Estimated by a model fitted to DFT

| formula | functional | remark | work of separation W_sep [J/m^2] |
|---|---|---|---|
| P63/mmc PtSb(10-10) on Pnma SrRuO3(010) | ML-r2SCAN+rVV10 | - | 1.07 |
| ZrMo₂ (111) on a Tc (101̄0) substrate | ML-r2SCAN+rVV10 | - | 5.27 |
| HfO₂ (010) (Pbca) on a HfSe₃ (001) substrate | ML-r2SCAN+rVV10 | - | 0.38 |
| V(110) on Ta-ended TaN(10−12) (tungsten carbide structure) | ML-r2SCAN+rVV10 | this method has passed no lab check, and failed one on pairs that react | 4.3 |
| β-W (110) on a GeS (001) substrate | ML-r2SCAN+rVV10 | this method failed a lab check: work of separation | 2.35 |
| Hf₂Si (211) on a Pd (100) substrate | ML-r2SCAN+rVV10 | - | 5.21 |
| R-3c LaAlO3(0001) on Pnma GdAlO3(110) | ML-r2SCAN+rVV10 | - | 4.42 |
| CdSiAs₂ (110) on a NaTlO₂ (101̄4) substrate | ML-r2SCAN+rVV10 | - | 0.35 |